Estimates, from a fitted model

Columns: ML-estimated elastic modulus [gigapascals]; ML-estimated Debye temperature [K]; ML-estimated room-temperature thermal conductivity [W/(cm K)]; ML-estimated atomic volume [Å³ per atom]; ML-estimated shear modulus [GPa]
ZrP₂S₇: 30.0 234 0.022 24.4 12.1
P2₁/m H₂Cr₃Ni₂₇Si₈: 214 426 0.11 10.74 81
Ti₀.₁V₀.₉C: 459 924 0.24 9.40 200
HoAsW₃O₁₃: 106 337 0.020 13.89 40.6
FeSn₆H₂₄S₃O₁₂N₃: 30.8 273 0.011 11.47 12.3
BaSm2Al2O7: 239 528 0.032 12.22 99
Ce₃SiC₂: 104 277 0.023 21.3 40.2
Ca(AlC)₂: 240 750 0.20 13.13 104